# Approximate values from a learned model for real and hypothetical materials

compound	symmetry	system	theory	remark	result
GdMg<sub>2</sub>Ge<sub>2</sub>	R-3	(21-31) slab	ML-r2SCAN meta-GGA	-	ΔE_H* (r2SCAN) -0.41 eV
La<sub>4</sub>CaSn<sub>8</sub>	Pmm2	-	ML-r2SCAN meta-GGA	-	plasma frequency ω<sub>p</sub> 2.95 eV
C12H16N2O	P-1	(10-1) surface, from the bulk band edges	ML-HSE06 hybrid DFT	-	ionization energy 5.53 eV
Nb<sub>5</sub>W<sub>4</sub>	Ibam	-	ML-r2SCAN meta-GGA	-	ΔH<sub>f</sub> -0.02 eV per atom
LiLa<sub>4</sub>As<sub>5</sub>	I4	-	ML-r2SCAN+rVV10	-	K<sub>0</sub> 60 GPa
BaAl2ZrO6	I4/mmm	-	ML-HSE06 hybrid DFT	-	estimated band gap 4.77 eV
ZrWO<sub>4</sub>	I4<sub>1</sub>/amd	neutral O vacancy, O-rich	ML-r2SCAN+U	-	E<sub>form</sub> 5.86 eV
monolayer GaTe in contact with AuAl<sub>2</sub>(111)	-	-	ML-r2SCAN+rVV10 with HSE06 band edges	this method failed a lab check	Φ<sub>Bn</sub> 0.56 eV